Surrogate-model predictions

Crystal & Space group & System & Functional & Remark & Result \\
\hline
monoclinic HfO2 & P21/c & C_i defect and the Br-on-O substitution on neighbouring sites & surrogate HSE06 & - & E_B (neutral) 2.37 eV \\
bulk 2H-WSe2 & - & nearest-neighbor pair of Hf in place of one W atom and Ca replacing a W atom & ML-estimated HSE06 & - & pair binding energy at total charge 0 0.92 eV \\
Ge & - & +2 state of Sr atom at an interstitial site, diamond-cubic & surrogate r2SCAN & - & migration barrier 1.44 eV \\
bixbyite In2O3 & - & single F atom replacing O adjacent to one Cl atom in place of a host O atom & ML-estimated HSE06 & - & complex binding energy for total charge +2 -0.27 eV \\
alpha-quartz SiO2 & - & nearest-neighbor pair of an extra, interstitial F atom and Si at an O site & ML-HSE06 & - & binding energy (positive if they attract) (between neutral defects) 3.76 eV \\
hexagonal La2O3 & - & vacancy of La next to interstitial Mn & ML-HSE06 & - & pair binding energy at total charge -2 1.71 eV \\
rhombohedral perovskite LaAlO3 & - & Sr on the La sublattice next to the Cr_i defect & ML-predicted HSE06 & shallow levels aren't counted & -1/-2 transition level relative to the CBM (downward) 0.07 eV \\
SiC & - & 0 state of Ni on the Si site paired with a Si vacancy, 4H & ML-predicted HSE06 & - & activation energy for migration 4.51 eV \\
wurtzite AlN & P63mc & Zn_Al substitutional defect next to the K interstitial & estimated HSE06 & - & pair binding energy at total charge 0 0.86 eV \\
ZrO2 & - & Al_i^+3, tetragonal & ML-predicted r2SCAN & - & migration barrier 2.23 eV \\
bixbyite Sc2O3 & - & Cd_Sc substitution next to substitutional fluorine on the oxygen sublattice & ML-estimated HSE06 & - & Fermi-level-dependent binding energy at mid-gap 0.56 eV \\
ZnS & F-43m & +1 state of mobile interstitial Zr, zinc-blende & surrogate HSE06 & - & hopping barrier for long-range diffusion 1.55 eV \\